Estimates, from a fitted model

For each compound: ML-estimated incompressibility [GPa]; ML-estimated indentation hardness [HV]; ML-estimated melting temperature [kelvin]; ML-estimated formation enthalpy [eV/atom]
Ti(CoS2)2 is 80 400 1400 -0.9
Ba₅As₃BrO₁₂ is 65 293 1800 -2.6
SrMn₁₃ is 100 577 1400 0.00
CsH₄SFO₅ (Pbca) is 18 97 500 -1.5
Nd₄ErNi₄O₁₃ is 160 988 1800 -2.7
Mg₃Ni is 57 262 1000 -0.10
Cr₀.₉₂Fe₀.₀₈B₄ is 240 2688 2200 -0.29
CoMnSe is 79 404 1300 -0.46
F₂ is 4.0 53 78 -0.22
AsMnPd is 90 298 1100 -0.42
Sn₀.₂₄₃Mn₂.₁₈₇Fe₀.₄₇Ca₀.₁₂Al₁.₉₈Si₃O₁₂ is 170 1342 1600 -2.9
SMg₂ is 53 139 1400 -1.1
Ba₀.₉₂Fe₄Sb₅.₃Sn₆.₇ is 75 386 1100 -0.19
Ta₀.₇W₀.₃ is 230 420 3000 -0.06
Sr6CeTa3N10 is 100 851 1900 -1.4
BaCo₇O₁₂ is 170 1268 1600 -1.5